Rough figures, taken from calculations and perturbed at random

## theta-Al2O3, nearest-neighbor pair of an extra, interstitial H atom and Ga replacing an Al atom
approximate HSE06 results
binding energy, neutral complex from neutral partners: 0 eV

## zinc-blende CdTe, Na substituting for Cd paired with a missing Cd atom
approximate HSE06 results
binding energy (positive if they attract) (Na_Cd(-1) + v_Cd(-2) → Na_Cd–v_Cd(-3)): -0.48 eV

## α-quartz SiO2, nearest-neighbour configuration of substitutional Mg on the Si site and a single Mg atom replacing Si
approximate HSE06 results
remark: Mg_Si–Mg_Si can rearrange into a lower defect; the host may rearrange around Mg_Si(0)
binding energy (positive if they attract) (Mg_Si(0) + Mg_Si(0) → Mg_Si–Mg_Si(0)): 3.8 eV

## polar orthorhombic HfO2 (space group Pca21), nearest-neighbor pair of Sc replacing a Hf atom and Sc on the Hf site
approximate HSE06 results
energy gain upon Sc_Hf(-1) + Sc_Hf(-1) → Sc_Hf–Sc_Hf(-2): -0.29 eV

## 2H-AlN, first-neighbour pair formed by one C atom in place of a host N atom and one C atom in place of a host N atom
approximate HSE06 results
equilibrium binding energy at mid-gap: -0.23 eV

## diamond cubic Si (space group Fd-3m), N interstitial adjacent to Sb at a site normally held by Si
approximate HSE06 results
energy released by the reaction Sb_Si(+1) + N_i(+1) → Sb_Si–N_i(+2): -0.14 eV

## bulk 2H-WSe2, N on the Se sublattice in the first coordination shell of the W vacancy
approximate HSE06 results
remark: N_Se–v_W(0) is lower with its parts further apart
binding energy (Fermi level at the valence band's top): -0.19 eV

## wurtzite GaN, F replacing a N atom paired with a Zn_Ga substitution
approximate HSE06 results
binding energy (positive if they attract) (between neutral defects): 3.06 eV

## 4H-SiC (space group P63mc), complex of a single S atom replacing C and a vacancy left by a missing C atom at nearest-neighbour separation
approximate HSE06 results
binding energy associated with S_C(+2) + v_C(0) → S_C–v_C(+2): 0.87 eV

## monoclinic ZrO2, nearest-neighbor pair of a Ti atom occupying a Zr site and substitutional Ca on the Zr sublattice
approximate HSE06 results
remark: the host may rearrange around Ca_Zr–Ti_Zr(0); the host may rearrange around Ca_Zr(0)
charge-neutral pair binding energy: 0.54 eV

## β-Ga2O3, first-neighbour pair formed by Sn on the Ga sublattice and In on the Ga sublattice
approximate HSE06 results
binding energy at E_F = the conduction band's bottom: -0.19 eV

## rutile GeO2 (space group P42/mnm), nearest-neighbor pair of a V_Ge vacancy and F substituting for O
approximate HSE06 results
remark: F_O–v_Ge(+2) can rearrange into a lower defect; the host may rearrange around F_O–v_Ge(+2); a lower state of F_O–v_Ge(+2) may be missing; F_O–v_Ge can rearrange into a lower defect; v_Ge(0) can rearrange into a lower defect; the host may rearrange around v_Ge(0); v_Ge can rearrange into a lower defect
binding energy (positive if they attract) (F_O(+1) + v_Ge(0) + h⁺ → F_O–v_Ge(+2)): 1.9 eV

## diamond, interstitial C next to interstitial C
approximate HSE06 results
binding energy (positive if they attract) (between neutral defects): 6.81 eV